Estimates, from a fitted model

# ML-estimated fundamental band gap [eV]; ML-estimated Debye temperature Θ_D [K]; ML-estimated temperature of fusion [K]
Sb2Se8SiSr3 = 1.35 198 1139
GdRbS3Zn = 3.62 231 1506
BaLaO6YbZr = 3.88 402 2568
As4BeSi2Zn = 1.79 404 1505
Br4Cu3Se = 1.99 168 688
Ba2Mo3O12Rb2 = 4.21 235 1268
CsYHgS3 = 3.17 187 1305
Ba2CaK2RbSb3 = 1.23 167 1200